These calculated values have been blurred a little, so none is exact

approximate HSE06 gives a complex of Ga at an In site and a F interstitial in cubic In2O3 (remark: Ga_In–F_i can rearrange into a lower defect; F_i can rearrange into a lower defect) a binding energy, neutral complex from neutral partners of 0.34 eV.